According to ML-r²SCAN, Fr5K2Rb2RuF12 (space group C2/m) has a hole mass of 48 m_e.

According to ML-r²SCAN+rVV10, CdBeS2 (space group I-42d) has a hole mass of 0.91 m_e.

At the ML-r²SCAN+rVV10 level, AgLiCl₂ (space group Cm) shows a hole mass of 1.86 m_e.

According to ML-r²SCAN+rVV10, Rb₃GeBiSe₅ (space group Pmn2₁) has a hole mass of 2.34 m_e.

At the ML-r²SCAN level, KLiAl2H8 (space group R-3) shows a hole mass of 2.75 m_e.

According to ML-r²SCAN+rVV10, ZnMoO₂F₄ (space group Pmn2₁) has a hole mass of 4.1 m_e.

At the ML-r²SCAN+rVV10 level, Cs₃In₂Cl₉ (space group R-3c) shows a hole mass of 3.7 m_e.

At the ML-r²SCAN level, ZnV2O6 (space group P-1) shows a hole mass of 2.92 m_e.

At the ML-r²SCAN+rVV10 level, Ba₄N₂ICl (space group R-3m) shows a hole mass of 2.15 m_e.

At the ML-r²SCAN level, AlVO4 (space group I41/a) shows a hole mass of 2.65 m_e.

At the ML-r²SCAN level, Cs₂LuAgF₆ (space group Fm-3m) shows a hole mass of 3.8 m_e.

According to ML-r²SCAN+U, NaNd₂FeO₆ (space group P2₁) has a hole mass of 8.5 m_e.

At the ML-r²SCAN+rVV10 level, BaIBr₂ (space group P-1) shows a hole mass of 2.48 m_e.

According to ML-r²SCAN+U, Ga₂Mo₃O₁₂ (space group Pbcn) has a hole mass of 6.8 m_e.

According to an ML model of a calculation of effective masses (r²SCAN on HSE06's structure, without spin-orbit coupling), CoTcO₄Br (space group P-1) has a mean hole mass of 4.0 mₑ.

At the ML-r²SCAN+U+rVV10 level, KSrCoF5 (space group C2/c) shows a hole mass of 28.5 m_e.